Formula & Functional & Remark & ΔE$_f$ [eV atom⁻¹] \\
\hline
amorphous Al32Te54Se14 & ML-r2SCAN+rVV10 & a learned potential made the glass & -0.4 \\
amorphous CoNiSi (atomic ratio Co:Ni:Si = 50:34:16) & ML-r²SCAN & a learned potential made the glass & -0.1 \\
amorphous Si–Ca–Hf–O–N (25.5 at.% Si, 11.9 at.% Ca, 3.7 at.% Hf, 35.9 at.% O and 23 at.% N) & ML-r2SCAN+rVV10 & a learned potential made the glass & -2.4 \\
amorphous Hf54Zr34In12 oxide & ML-r2SCAN+rVV10 & a learned potential made the glass & -3.5 \\
amorphous In–Ga–Sn–O (24.6 at.% In, 13.1 at.% Ga, 2 at.% Sn and 60.4 at.% O) & ML-r2SCAN+rVV10 & a learned potential made the glass & -1.8 \\
amorphous Sn–In–Hf–La–O (21.6 at.% Sn, 7.7 at.% In, 4.2 at.% Hf, 1.4 at.% La and 65.2 at.% O) & ML-r2SCAN+rVV10 & a learned potential made the glass & -2.1 \\
amorphous AgSi (atomic ratio Ag:Si = 7:93) & ML-r2SCAN+rVV10 & a learned potential made the glass & 0.3 \\
amorphous GeSbTe (atomic ratio Ge:Sb:Te = 24:27:49) & ML-r2SCAN+rVV10 & a learned potential made the glass & 0.1 \\
amorphous In–W–Sn–O (17.3 at.% In, 8.7 at.% W, 7.3 at.% Sn and 66.7 at.% O) & ML-r2SCAN+rVV10 & a learned potential made the glass & -1.9 \\
amorphous SnGeTeSe (atomic ratio Sn:Ge:Te:Se = 10:38:23:29) & ML-r2SCAN+rVV10 & a learned potential made the glass & -0.1 \\
amorphous BaTaP (atomic ratio Ba:Ta:P = 38:31:31) & ML-r²SCAN & a learned potential made the glass & -0.6 \\
amorphous Si–Al–Y–B–O–N (14.2 at.% Si, 11.5 at.% Al, 7.9 at.% Y, 5.9 at.% B, 48.3 at.% O and 12.1 at.% N) & ML-r2SCAN+rVV10 & a learned potential made the glass & -2.8 \\
amorphous C:H (87 at.% C and 13 at.% H, density 1.896 g/cm³) & ML-r2SCAN+rVV10 & a learned potential made the glass & 0.5 \\
amorphous SiCN:H (9 at.% Si, 77 at.% C, 5 at.% N and 9 at.% H, density 2.224 g/cm³) & ML-r2SCAN+rVV10 & a learned potential made the glass & 0.4 \\
amorphous Te–Mg–La–O (23.9 at.% Te, 7.7 at.% Mg, 5.1 at.% La and 63.2 at.% O) & ML-r2SCAN+rVV10 & a learned potential made the glass & -1.8 \\
amorphous NiFe (atomic ratio Ni:Fe = 78:22) & ML-r²SCAN & a learned potential made the glass & 0.1 \\
amorphous Si–Ge–B–O–N (30.6 at.% Si, 7.7 at.% Ge, 2.4 at.% B, 17.2 at.% O and 42.1 at.% N) & ML-r2SCAN+rVV10 & a learned potential made the glass & -1.3 \\
amorphous Si–La–Zr–O–N (19.3 at.% Si, 9.3 at.% La, 8.6 at.% Zr, 49 at.% O and 13.8 at.% N) & ML-r2SCAN+rVV10 & a learned potential made the glass & -2.9 \\
amorphous CSeS (atomic ratio C:Se:S = 5:85:10) & ML-r2SCAN+rVV10 & a learned potential made the glass & 0.1 \\
amorphous Sn39Ge31Zr30 oxide & ML-r2SCAN+rVV10 & a learned potential made the glass & -2.3 \\
amorphous Nb75Se16Te9 & ML-r2SCAN+rVV10 & a learned potential made the glass & -0.2 \\
amorphous Ti–Zr–Pb–O (22.7 at.% Ti, 6.4 at.% Zr, 6.4 at.% Pb and 64.5 at.% O) & ML-r2SCAN+rVV10 & a learned potential made the glass & -3.1 \\
amorphous Pb–Zr–O (40.2 at.% Pb, 6.5 at.% Zr and 53.3 at.% O) & ML-r2SCAN+rVV10 & a learned potential made the glass & -1.7 \\
amorphous Ta–B–O (19.6 at.% Ta, 12.5 at.% B and 67.8 at.% O) & ML-r2SCAN+rVV10 & a learned potential made the glass & -2.8 \\